Approximate values from a learned model for possibly hypothetical materials (not first-principles results).

P63mc CdSe(10-10) on F-43m TbNiSb(110) by ML-r²SCAN+rVV10 with HSE06 band edges (remark: 4f levels left out) → valence offset (film less substrate) -1.43 eV
Y₃Al₅O₁₂(110)/RbDyO₂(0001) heterojunction by ML-r²SCAN+rVV10 with HSE06 band edges (remark: 4f levels left out) → valence offset (film less substrate) -2.45 eV
ε-GaSe(0001)/InGaSb₂(001) [zincblende (100)] heterojunction by ML-r²SCAN+rVV10 with HSE06 band edges → valence offset (film less substrate) -1.35 eV
Zr₃GeO₈(001)/Si(100) heterojunction, lattice match 3 by ML-r²SCAN+rVV10 with HSE06 band edges → valence offset (film less substrate) -3.99 eV
YOF(0001)/Ca₂AsI(0001) heterojunction by ML-r²SCAN+rVV10 with HSE06 band edges → valence offset (film less substrate) -2.33 eV
Fm-3m KCl(100) on P42/nmc HgI2(001) by ML-r²SCAN+rVV10 with HSE06 band edges → valence offset (film less substrate) -1.08 eV
LaCuOS(001)/PtO₂(010) heterojunction by ML-r²SCAN+rVV10 with HSE06 band edges → valence offset (film less substrate) 0.58 eV
Ar(100)/LaOF(101) heterojunction by ML-r²SCAN+rVV10 with HSE06 band edges → valence offset (film less substrate) -4.51 eV
P-3m1 Mg3Sb2(0001) on Pm-3m Ca3BiN(100) by ML-r²SCAN+rVV10 with HSE06 band edges → valence offset (film less substrate) -0.58 eV
c-BN(100)/InAs(100) heterojunction by ML-r²SCAN+rVV10 with HSE06 band edges → valence offset (film less substrate) -1.89 eV
P63/mmc WSe2(0001) on Pm-3m SrTiO3(100) by ML-r²SCAN+rVV10 with HSE06 band edges → valence offset (film less substrate) 1.75 eV
ZrCl₂(0001)/AlP(110) heterojunction by ML-r²SCAN+rVV10 with HSE06 band edges → valence offset (film less substrate) 1.60 eV
triclinic HfZrO₄(101) [baddeleyite (-101)]/CsHgF₃(100) heterojunction, lattice match 2 by ML-r²SCAN+rVV10 with HSE06 band edges → valence offset (film less substrate) 0.37 eV
SiO₂(001) [P4₁2₁2]/B₆P(101̄1) heterojunction, lattice match 3 by ML-r²SCAN+rVV10 with HSE06 band edges → valence offset (film less substrate) -2.75 eV
La₂SiO₅(010)/Sr₂Nb₂O₇(010) heterojunction by ML-r²SCAN+rVV10 with HSE06 band edges → valence offset (film less substrate) 0.69 eV
Pbca HfO2(010) on R-3m NaHoSe2(10-11) by ML-r²SCAN+rVV10 with HSE06 band edges (remark: 4f levels left out) → valence offset (film less substrate) -3.04 eV
AlF₃(011̄2)/BaS(100) heterojunction by ML-r²SCAN+rVV10 with HSE06 band edges → valence offset (film less substrate) -6.83 eV
Na₂Se(110)/HfSiO₄(101) heterojunction by ML-r²SCAN+rVV10 with HSE06 band edges → valence offset (film less substrate) 2.38 eV
Fm-3m NaCl(100) on Fddd RuGa2(010) by ML-r²SCAN+rVV10 with HSE06 band edges → valence offset (film less substrate) -4.20 eV
In₂Ge₂O₇(010)/RbDyO₂(101̄4) heterojunction by ML-r²SCAN+rVV10 with HSE06 band edges (remark: 4f levels left out) → valence offset (film less substrate) -1.37 eV
MgF₂(100)/Bi₂Se₃(0001) heterojunction by ML-r²SCAN+rVV10 with HSE06 band edges → valence offset (film less substrate) -5.53 eV
Cu₃NbS₄(100)/InVO₄(011) heterojunction by ML-r²SCAN+rVV10 with HSE06 band edges → valence offset (film less substrate) 2.81 eV
HfO₂(001) [Pbca]/WS₂(0001) heterojunction by ML-r²SCAN+rVV10 with HSE06 band edges → valence offset (film less substrate) -3.43 eV
monoclinic Al₂O₃(100)/c-BN(110) heterojunction by ML-r²SCAN+rVV10 with HSE06 band edges → valence offset (film less substrate) -0.81 eV
F-43m ErNiSb(110) on Fm-3m BaO(100) by ML-r²SCAN+rVV10 with HSE06 band edges (remark: 4f levels left out) → valence offset (film less substrate) 2.96 eV
Pm-3m SrTiO3(100) on Fd-3m Ge(110), fit 2 by ML-r²SCAN+rVV10 with HSE06 band edges → valence offset (film less substrate) -2.91 eV
YScO₃(001)/AlInP₂(001) [zincblende (100)] heterojunction by ML-r²SCAN+rVV10 with HSE06 band edges → valence offset (film less substrate) -2.16 eV
SrGa₄O₇(100)/hexagonal MoS₂(0001) heterojunction by ML-r²SCAN+rVV10 with HSE06 band edges → valence offset (film less substrate) -1.19 eV
Ba₄Ta₂O₉(0001)/SrCu₂O₂(100) heterojunction by ML-r²SCAN+rVV10 with HSE06 band edges → valence offset (film less substrate) -1.72 eV
F-43m ZnSe(110) on Fd-3m C(111) by ML-r²SCAN+rVV10 with HSE06 band edges → valence offset (film less substrate) -0.20 eV
Fd-3m MgSc2S4(100) on I-42d CuAlTe2(110) by ML-r²SCAN+rVV10 with HSE06 band edges → valence offset (film less substrate) -1.87 eV
ZrSiO₄(110)/SrZnO₂(101) heterojunction by ML-r²SCAN+rVV10 with HSE06 band edges → valence offset (film less substrate) -1.91 eV